Machine-learning estimates, not calculations

- wurtzite GaN, Y substituting for Ga and Sn occupying one Ga site side by side: ML-HSE06 binding energy (positive if they attract) (Sn_Ga(+1) + Y_Ga(0) → Sn_Ga–Y_Ga(+1)) -0.03 eV
- Si-I, nearest-neighbor pair of interstitial lithium and bismuth at a silicon site: ML-HSE06 binding energy (positive if they attract) (Bi_Si(0) + Li_i(+1) + e⁻ → Bi_Si–Li_i(0)) 0.18 eV
- Si2N2O [Cmc21], Sn_Si-Na_i pair: ML-HSE06 energy lowering upon pairing, Sn_Si(-2) + Na_i(-1) → Sn_Si–Na_i(-3) 0.08 eV
- monoclinic HfO2, first-neighbour pair formed by Cu at an interstitial site and one Cu atom in an interstitial position: ML-estimated HSE06 binding energy (positive if they attract) (between neutral defects) 1.31 eV
- wurtzite AlN, Ge_Al-Se_N complex: surrogate HSE06 pair binding energy for a Fermi level at mid-gap -0.58 eV
- α-Al2O3, single Hf atom replacing Al paired with Mn on the Al sublattice at nearest-neighbour distance: surrogate HSE06 Fermi-level-dependent binding energy at the conduction band's bottom 0.61 eV
- monoclinic ZrO2 [P21/c], Nb substituting for Zr adjacent to Nb substituting for Zr: surrogate HSE06 pair binding energy (Nb_Zr(-1) + Nb_Zr(-1) → Nb_Zr–Nb_Zr(-2)) -0.1 eV
- zinc-blende GaAs, single C atom replacing As directly beside Mo on the Ga sublattice: ML-HSE06 binding energy (positive if they attract) (C_As(-1) + Mo_Ga(0) → C_As–Mo_Ga(-1)) 0.12 eV
- germanium, aluminum on the germanium site paired with an extra, interstitial sodium atom: ML-HSE06 energy released by the reaction Al_Ge(-1) + Na_i(+1) → Al_Ge–Na_i(0) 0.38 eV
- β-Ga2O3, N at an interstitial site as a nearest neighbour of the P-on-O substitution: ML-predicted HSE06 equilibrium binding energy at mid-gap 1.58 eV
- Cu2O [Pn-3m], Cl_O-F_O pair: ML-HSE06 binding energy (positive if they attract) (Cl_O(+1) + F_O(-1) → Cl_O–F_O(0)) 0.6 eV
- bixbyite In2O3, Lu substituting for In and substitutional Ti on the In site side by side: estimated HSE06 binding energy, neutral complex from neutral partners 0.07 eV